compound, method, remark, work of separation W_sep without relaxation [J/m2]
CdGa on amorphous Al2O3, ML-r²SCAN, a learned potential made the glass, 0.60
"CdGa on an amorphous HfO₂ substrate, with 7 O/nm² at the interface", ML-r²SCAN, a learned potential made the glass, 3.33
crystalline Ti3HfN4 on amorphous SiO2, ML-r²SCAN, a learned potential made the glass, 0.95
largely disordered Al₃Pt on an amorphous ZrO₂ substrate, ML-r²SCAN, a learned potential made the glass, 2.54
Sb3Ta on amorphous Al2O3 with 2 O/nm² between them, ML-r²SCAN, a learned potential made the glass, 1.03
Cu3W on amorphous Al2O3, ML-r²SCAN, a learned potential made the glass, 1.17
crystalline Ta₃NbC₄ on an amorphous HfO₂ substrate, ML-r²SCAN, a learned potential made the glass, 1.88
"crystalline Hf₃MnN₄ on an amorphous HfO₂ substrate, with 2 O/nm² at the interface", ML-r²SCAN, a learned potential made the glass, 4.37
MoSi on amorphous Al2O3 with 4.5 O/nm² between them, ML-r²SCAN, a learned potential made the glass, 2.12
"crystalline HfTaC₂ on an amorphous Al₂O₃ substrate, with 7 O/nm² at the interface", ML-r²SCAN, a learned potential made the glass, 1.76
Ti₃Sb on an amorphous HfSiO₄ substrate, ML-r²SCAN, a learned potential made the glass, 1.19
Ba3Re on amorphous HfO2 with 4.5 O/nm² between them, ML-r²SCAN, a learned potential made the glass, 2.64
"GaNb on an amorphous Al₂O₃ substrate, with 2 O/nm² at the interface", ML-r²SCAN, a learned potential made the glass, 1.75
W₃Al on an amorphous HfSiO₄ substrate, ML-r²SCAN, a learned potential made the glass, 1.45
CdTc on an amorphous ZrO₂ substrate, ML-r²SCAN, a learned potential made the glass, 0.69
VLu on amorphous Al2O3, ML-r²SCAN, a learned potential made the glass, 3.63
crystalline ZrPtN2 on amorphous Al2O3, ML-r²SCAN, a learned potential made the glass, 1.64
crystalline Hf₃Pt on an amorphous ZrO₂ substrate, ML-r²SCAN, a learned potential made the glass, 4.59
"crystalline HfZrC₂ on an amorphous Al₂O₃ substrate, with 4.5 O/nm² at the interface", ML-r²SCAN, a learned potential made the glass, 2.66
crystalline Ti₃Mg on an amorphous SiO₂ substrate, ML-r²SCAN, a learned potential made the glass, 3.01
Nb3Tc on amorphous Al2O3, ML-r²SCAN, a learned potential made the glass, 2.72
crystalline MoTa on an amorphous HfO₂ substrate, ML-r²SCAN, a learned potential made the glass, 2.89
MgAg on an amorphous Al₂O₃ substrate, ML-r²SCAN, a learned potential made the glass, 1.56
crystalline W3TaN4 on amorphous Al2O3, ML-r²SCAN, a learned potential made the glass, 1.14
largely disordered CdPt on an amorphous Al₂O₃ substrate, ML-r²SCAN, a learned potential made the glass, 1.36
LuW on an amorphous Al₂O₃ substrate, ML-r²SCAN, a learned potential made the glass, 3.43
"crystalline NbRu on an amorphous Al₂O₃ substrate, with 4.5 O/nm² at the interface", ML-r²SCAN, a learned potential made the glass, 2.46
largely disordered CrHf on amorphous HfO2, ML-r²SCAN, a learned potential made the glass, 4.16
"largely disordered Tc₃Zr on an amorphous HfO₂ substrate, with 2 O/nm² at the interface", ML-r²SCAN, a learned potential made the glass, 3.56
crystalline MnRu on an amorphous ZrO₂ substrate, ML-r²SCAN, a learned potential made the glass, 2.13
CaTi on amorphous Al2O3, ML-r²SCAN, a learned potential made the glass, 2.96
"crystalline NiPt on an amorphous HfO₂ substrate, with 2 O/nm² at the interface", ML-r²SCAN, a learned potential made the glass, 1.82